largely disordered PdV/a-ZrO₂ interface, with 2 interfacial O atoms per nm² by ML-r2SCAN meta-GGA (remark: a learned potential made the glass) -> work of separation W_sep without relaxation 3.30 J m-2
InCuO₂ (space group #194), carbon atom occupying an oxygen lattice site by ML-r²SCAN with HSE06 band edges (remark: further charges may be stable) -> (+/0) CTL above the VBM 0.48 eV